Machine-learning estimates for possibly hypothetical materials (not first-principles results)

NbClSb (Fddd, #70), (010) slab by ML-r²SCAN → surface energy per unit area 0.29 J m-2
Ti3PtC (Cmcm, #63), (023) slab by ML-r²SCAN → surface energy per unit area 2.28 J m-2
PdCu3 (Pm-3m, #221), (100) slab by ML-r²SCAN → surface energy per unit area 1.74 J m-2
Ta2InRe (Fm-3m, #225), (111) slab by ML-r²SCAN → surface energy per unit area 1.84 J m-2
Sc2TaS6 (P-31m, #162), (0001) slab by ML-r2SCAN+D4 → surface energy per unit area 0.14 J m-2
Mg3Al4C4Se (R-3m, #166), (0001) slab by ML-r2SCAN+rVV10 → surface energy per unit area 1.16 J m-2
AgIr2PO2 (P63/mmc, #194), (10-12) slab by ML-r²SCAN → surface energy per unit area 1.07 J m-2
double perovskite Ba2CaTeO6, (111) slab by ML-r2SCAN+rVV10 → surface energy per unit area 1.49 J m-2
Sr2HgBi2 (Ibam, #72), (010) slab by ML-r2SCAN+rVV10 → surface energy per unit area 0.50 J m-2
Y4V11GaIr3 (Amm2, #38), (100) slab by ML-r²SCAN → surface energy per unit area 1.88 J m-2
Cu2MnGeS4 (I-42m), (102) surface by ML-r²SCAN → surface energy per unit area 0.54 J m-2
Cs2MgBr4 (I4/mmm, #139), (111) slab by ML-r2SCAN+rVV10 → surface energy per unit area 0.23 J m-2